* LiGd₂Ru₆C [P6/mmm, #191]: ML-r2SCAN+rVV10, quasi-harmonic to first order mean linear thermal expansion at 300 K by r2SCAN 8 10⁻⁶/K
* AlₓGa₁₋ₓP (x = 0.0625)/AlₓGa₁₋ₓP (x = 0.25), (001) orientation, at the in-plane lattice constant of GaAs: ML-HSE06+SOC (remark: this method failed a lab check) electron barrier from the first layer into the second 0.0 eV
* (010) LaGaSe₂ surface [Pm, #6]: ML-r2SCAN meta-GGA surface energy 0.6 J/m2
* RbPd₂O₃ [R3̄m, #166]: ML-r2SCAN meta-GGA bulk modulus 68 GPa
* (101̄0) Mn₃Ge surface [P6₃/mmc, #194]: ML-r2SCAN meta-GGA work function 4.4 eV
* Ba3Lu on amorphous HfO2: ML-r2SCAN meta-GGA (remark: a learned potential made the glass; this method failed a lab check) effective work function 3.2 eV
* rhombohedral CaCN₂(011̄2) on a monoclinic Zn₃Mo₂O₉(001) substrate: ML-r2SCAN+rVV10 with HSE06 band edges valence offset (film less substrate) 1.4 eV
* trigonal MgCl₂(0001) on a trigonal SrMg₂As₂(0001) substrate: ML-r2SCAN+rVV10 with HSE06 band edges valence offset (film less substrate) -5.5 eV
* Ru₂Si/AlGaAs₂(001) contact: ML-r2SCAN with HSE06 band edges (remark: this method failed a lab check) electron barrier 0.9 eV
* Ge₂₄S₆₆Te₁₀ glass: ML-r2SCAN+rVV10 (remark: a learned potential made the glass) Young's modulus 13 GPa
* monoclinic As₂Te₃(001)/hexagonal InS(0001) junction: ML-r2SCAN+rVV10 (remark: this method failed a lab check) work of separation 0.2 J/m²
* (103) CeV₂P₂ surface [I4/mmm, #139]: ML-RPBE adsorption energy of H by RPBE -0.3 eV
* InₓGa₁₋ₓAs (x = 0.6875)/Ge, (001) orientation, at the in-plane lattice constant of In₀.₈₇₅Al₀.₁₂₅As: ML-HSE06+SOC (remark: this method failed a lab check) electron barrier from the first layer into the second 0.1 eV
* NbCrN/AlGaSb₂(001) contact: ML-r2SCAN with HSE06 band edges (remark: this method failed a lab check) electron barrier 0.5 eV
* LuCuAs2 [P4/nmm], (001) surface: an ML model of the study of adsorption in HSE06+D4 (starting from r2SCAN+rVV10's structures) adsorption energy of O by HSE06+D4 -0.7 eV
* face-centered cubic Ag(110)/cubic AgBr(111) interface: ML-r2SCAN+rVV10 with HSE06 band edges (remark: this method failed a lab check) electron barrier 0.9 eV
* KSbO₃/BiInO₃, (001) orientation, at the in-plane lattice constant of KNbO₃: an ML model of a dielectric-dependent hybrid+SOC (remark: this method failed a lab check) electron barrier from the first layer into the second 3.2 eV
* amorphous Si54Ca29Co17 oxide: ML-r2SCAN+rVV10 (remark: a learned potential made the glass) formation energy -3.0 eV/atom
* two-layer BeTl₂S₄: ML-r2SCAN+rVV10 (remark: this method failed a lab check) work of separation 0.34 J/m²
* BaZn15S16 [Pm], N on S's site: ML-r2SCAN with HSE06 band edges (remark: further charges may be stable) transition level above valence band (0/-1) 0.3 eV
* Zr3In2Ni10Rh3 [Pm-3m], (110) surface: an ML model of the study of adsorption in HSE06 (starting from r2SCAN's structures) adsorption energy of H by HSE06 -1.0 eV
* In₀.₆₂₅Ga₀.₃₇₅As₀.₁₂₅P₀.₈₇₅/InₓAl₁₋ₓAs (x = 0.0625), (001) orientation, at the in-plane lattice constant of Ge: ML-HSE06+SOC (remark: this method failed a lab check) electron barrier from the first layer into the second 0.2 eV
* (202̄1) NaTl₃Mo₂O₈ surface [P3̄m1, #164]: ML-r2SCAN meta-GGA ionization energy 6.1 eV
* (113) Pd₅Cu₄Ag surface [P4/mmm, #123]: ML-r2SCAN meta-GGA work function 4.9 eV